Properties predicted by machine learning (not calculations)

[ML-r2SCAN and r2SCAN+rVV10] RbLaGe3S7 (P-1, No. 2): low-frequency dielectric constant = 10.4
[ML-r²SCAN] Ba3Na8CaCd4I24 (P21, No. 4): low-frequency dielectric constant = 8.6
[ML-r²SCAN] Ca2HfTiAs4O16 (I-4m2): low-frequency dielectric constant = 15.2
[ML-r2SCAN and r2SCAN+rVV10] B2Se3 (P21/c, No. 14): low-frequency dielectric constant = 5.82
[ML-r²SCAN] SrSbF5 (Pbcm): low-frequency dielectric constant = 8.5
[ML-r²SCAN] Ba3TiO5 (P4/ncc): low-frequency dielectric constant = 21.5
[ML-r2SCAN+rVV10] Cd3Hg3Ge2Se8 (C2/m, No. 12): low-frequency dielectric constant = 16.6
[ML-r2SCAN+U and HSE06] Rb2VOF5 (I4/mmm, No. 139): low-frequency dielectric constant = 5.74
[ML-HSE06] LaTaO4 (lanthanum tantalum oxide) (P2/c, No. 13): low-frequency dielectric constant = 16.7
[ML-r²SCAN] Ba3Zn2O5 (barium zinc oxide) (P21/c, No. 14): low-frequency dielectric constant = 18.6
[ML-PBEsol+U] Fe2MoO6 (iron molybdenum oxide) (C2/c, No. 15): low-frequency dielectric constant = 17.8
[ML-r²SCAN] Ba3Zn3Te2O12 (R-3m, No. 166): low-frequency dielectric constant = 14.7
[ML-r²SCAN] Ca2TlVO6 (Cmmm): low-frequency dielectric constant = 22.5
[ML-r²SCAN] RbGdO2 (rubidium gadolinium oxide) (R-3m, No. 166): low-frequency dielectric constant = 16.1
[ML-r2SCAN+U and HSE06] Ca3V2O3S4 (P63): low-frequency dielectric constant = 14.2
[ML-r2SCANh] Mg3MoO6 (magnesium molybdenum oxide) (P21/c, No. 14): low-frequency dielectric constant = 31.7
[ML-r²SCAN] RbCaGa2H8 (P21): low-frequency dielectric constant = 7.9
[ML-r²SCAN] Mg2GeS4 (Pnma): low-frequency dielectric constant = 9.2
[ML-r²SCAN] Na2LiAlF6 (sodium lithium aluminum fluoride) (R-3m, No. 166): low-frequency dielectric constant = 7.9
[ML-r²SCAN] ZnHfV2O8 (C2/m): low-frequency dielectric constant = 17.3
[ML-r²SCAN] SrSb2O4 (C2/m, No. 12): low-frequency dielectric constant = 13.3
[ML-r²SCAN] Zn2HfZrS6 (P21/c): low-frequency dielectric constant = 26.7
[ML-r²SCAN] NbPbLaO6 (niobium lead lanthanum oxide) (P-31c, No. 163): low-frequency dielectric constant = 29.1
[ML-r2SCAN+U and HSE06] LiFe3O2Cl6 (P-4b2, No. 117): low-frequency dielectric constant = 8.5
[ML-r2SCANh] Zn5SeS4 (I-4m2, No. 119): low-frequency dielectric constant = 8.4
[ML-r2SCAN and r2SCAN+rVV10] LaBiTeS2 (Pnma, No. 62): low-frequency dielectric constant = 39.8
[ML-r²SCAN] K2TaTcO5F (Cmmm, No. 65): low-frequency dielectric constant = 34.1
[ML-r2SCAN and r2SCAN+rVV10] La3GaSe6 (Cmc21): low-frequency dielectric constant = 13.5
[ML-r2SCAN and r2SCAN+rVV10] Pb2TiS4 (lead titanium sulfide) (Pbam, No. 55): low-frequency dielectric constant = 101
[ML-PBE0] KAg2VO4 (potassium silver vanadium oxide) (C2, No. 5): low-frequency dielectric constant = 8.3
[ML-PBEsol+U] BiAlO3 (bismuth aluminum oxide) (R3m, No. 160): low-frequency dielectric constant = 37.9
[ML-r2SCAN+U and HSE06] Li3Mg(CO3)(PO4) (P21, No. 4): low-frequency dielectric constant = 5.43